Task: estimate the ML-r2SCAN with HSE06 band edges result for silicon(001) contacted by rhenium, with segregated As (remark: this method failed a lab check).
Answer: n-type barrier height 0.4 eV

Task: estimate the ML-r2SCAN+rVV10 result for vanadium diselenide/1L-PtSe₂.
Answer: unrelaxed W_sep 0.3 J/m2